Estimates for ideal, clean interfaces

NaTl-type LiGa(100)/tetragonal CdSnAs$_2$(100)
functional: estimated r²SCAN+rVV10
remark: this method failed a lab check: work of separation
W$_{sep}$: 1.38 J m-2

h-YInO$_3$(10-10)/cubic CdSe(100)
functional: estimated r²SCAN+rVV10
W$_{sep}$: 1.1 J m-2

hexagonal Ti(0001)/cubic HfO$_2$(111)
functional: estimated r²SCAN+rVV10
remark: this method failed a lab check: work of separation
W$_{sep}$: 2.49 J m-2

cubic LaPt$_2$(111)/tetragonal TaO$_2$(100)
functional: estimated r²SCAN+rVV10
W$_{sep}$: 2.47 J m-2

orthorhombic NiSi(001)/hexagonal Hf(0001)
functional: estimated r²SCAN+rVV10
W$_{sep}$: 4.54 J m-2

cubic FeCo(110)/orthorhombic SrNbO$_3$(100)
functional: estimated r²SCAN+rVV10
W$_{sep}$: 2.92 J m-2

1T-PtTe$_2$(0001)/tetragonal CuInSe$_2$(101)
functional: estimated r²SCAN+rVV10
remark: this method failed a lab check: work of separation
W$_{sep}$: 0.37 J m-2

fcc Ag(111)/hexagonal AlB$_2$(10-11)
functional: estimated r²SCAN+rVV10
W$_{sep}$: 1.78 J m-2

hexagonal La(0001)/tetragonal ZrO$_2$(101)
functional: estimated r²SCAN+rVV10
remark: this method failed a lab check: work of separation
W$_{sep}$: 1.75 J m-2

tetragonal HfH$_2$(112)/cubic Ba$_3$SnO(110)
functional: estimated r²SCAN+rVV10
W$_{sep}$: 0.92 J m-2

fcc Au(110)/scheelite-type HfGeO$_4$(001)
functional: estimated r²SCAN+rVV10
remark: this method failed a lab check: work of separation
W$_{sep}$: 0.7 J m-2

Zr(0001) deposited on rhenium diboride-structured ReB$_2$(10−10)
functional: estimated r²SCAN+rVV10
remark: this method has passed no lab check, and failed one on pairs that react
W$_{sep}$: 5.5 J m-2

tetragonal NbP(103)/cubic TaC(100)
functional: estimated r²SCAN+rVV10
W$_{sep}$: 1.59 J m-2

rutile IrO$_2$(110)/trigonal SrMg$_2$N$_2$(0001)
functional: estimated r²SCAN+rVV10
remark: this method failed a lab check: work of separation
W$_{sep}$: 2.1 J m-2

hexagonal Ti(10-10)/orthorhombic MoP$_2$(010)
functional: estimated r²SCAN+rVV10
W$_{sep}$: 4.21 J m-2

cubic BaMoO$_3$(100)/tetragonal Ba$_4$As$_2$O(001)
functional: estimated r²SCAN+rVV10
remark: this method failed a lab check: work of separation
W$_{sep}$: 1.47 J m-2

Ag(001) deposited on B-type pentoxide-structured Nb$_2$O$_5$(110)
functional: estimated r²SCAN+rVV10
remark: this method failed a lab check: a work of adhesion's change between two substrates
W$_{sep}$: 0.78 J m-2

cubic Pd$_{16}$S$_7$(110)/chalcopyrite ZnSnSb$_2$(110)
functional: estimated r²SCAN+rVV10
remark: this method failed a lab check: work of separation
W$_{sep}$: 2.18 J m-2